# A fitted model's guesses

crystal  symmetry  system  functional  remark  result
La₀.₅Y₀.₅ScO₃/KTaO₃ interface on PrScO₃(001)  -  -  an ML model of a dielectric-dependent hybrid+SOC  this method failed a lab check  hole barrier from the first layer into the second -0.1 eV
CaTiTeO₆  P-31c  -  ML-DFT (r2SCAN)  -  static dielectric constant 13
TiS2N2  R-3m  -  ML-DFT (r2SCAN)  -  formation energy -0.8 eV per atom
(010) Ti₃Mo₅Ru₂ surface  P2₁  -  ML-DFT (r2SCAN)  -  surface energy 2.8 J/m²
Li(110)/Ta₃N₅(110)  -  -  ML-r2SCAN+rVV10 with HSE06 band edges  -  electron barrier 0.1 eV
Ag₂AlBS₄  I-4  silver-on-aluminum antisite defect (Ag(Al))  ML-hybrid DFT (HSE06)  further charges may be stable  transition level above valence band (0/-1) 0.7 eV
(110) KLaTi₂O₆ surface  Ima2  -  ML-r2SCAN+rVV10  -  ionization potential 5.6 eV
CdSe  P6₃mc  selenium-site phosphorus (P(Se))  ML-hybrid DFT (HSE06)  further charges may be stable  transition level above valence band (0/-1) 0.5 eV